Predictions of a model fitted to DFT for real and hypothetical materials.

1. cubic AuZn(111) deposited on tetragonal lanthanum oxytelluride (101): ML-r²SCAN+rVV10 (remark: this method failed a lab check) work of separation 1.2 J/m²
2. rhombohedral copper gallium oxide (01-12) deposited on cubic strontium oxide (100), lattice match 2: ML-r²SCAN+rVV10 (remark: this method failed a lab check) work of separation 0.8 J/m²
3. L12 ThRh3(111) deposited on cubic silicon(111), lattice match 3: ML-r²SCAN+rVV10 (remark: this method failed a lab check) work of separation 3.8 J/m²
4. tetragonal barium tritelluride (001) deposited on cubic argon(110): ML-r²SCAN+rVV10 (remark: this method failed a lab check) work of separation 0.1 J/m²
5. cubic cobalt monosilicide (110) deposited on rhombohedral Bi2GeTe4(0001): ML-r²SCAN+rVV10 (remark: this method failed a lab check) work of separation 0.7 J/m²
6. cubic hafnium nitride (100) deposited on C-type lutetium oxide (110): ML-r²SCAN+rVV10 (remark: this method failed a lab check) work of separation 1.7 J/m²
7. tetragonal bismuth oxytelluride (103) deposited on monoclinic Bi2Se3O10(110): ML-r²SCAN+rVV10 (remark: this method failed a lab check) work of separation 0.4 J/m²
8. bcc lithium(110) deposited on fcc copper(110), lattice match 4: ML-r²SCAN+rVV10 (remark: this method failed a lab check) work of separation 2.2 J/m²
9. P-3m1 SrZn2As2(0001) on I-42d CdSiAs2(101): ML-r²SCAN+rVV10 (remark: this method failed a lab check) work of separation 0.7 J/m²
10. monoclinic yttrium disilicate (010) deposited on tetragonal dinickel boride (211): ML-r²SCAN+rVV10 (remark: this method failed a lab check) work of separation 1.6 J/m²
11. B2 ErMg(100) deposited on hexagonal SrIn2P2(0001): ML-r²SCAN+rVV10 (remark: this method failed a lab check) work of separation 2.8 J/m²
12. orthorhombic strontium zirconate (001) deposited on Ni3Ru4(100) (C2/m): ML-r²SCAN+rVV10 (remark: this method failed a lab check) work of separation 2.1 J/m²
13. tetragonal Nb5Se4(100) deposited on cubic aluminum phosphide (110), lattice match 2: ML-r²SCAN+rVV10 (remark: this method failed a lab check) work of separation 0.5 J/m²
14. hexagonal molybdenum disulfide (0001) deposited on cubic titanium nitride (100): ML-r²SCAN+rVV10 (remark: this method failed a lab check) work of separation 0.8 J/m²
15. orthorhombic palladium diselenide (001) deposited on monoclinic hexaindium heptasulfide (100): ML-r²SCAN+rVV10 (remark: this method failed a lab check) work of separation 0.3 J/m²
16. cubic ceria(111) deposited on tetragonal Ba2ZrO4(001): ML-r²SCAN+rVV10 (remark: this method failed a lab check) work of separation 0.8 J/m²